| compound | symmetry | theory | CIE L* |
|---|---|---|---|
| Y2PdAs3 | P-4m2, tetragonal | ML-r2SCAN meta-GGA | 72.3 |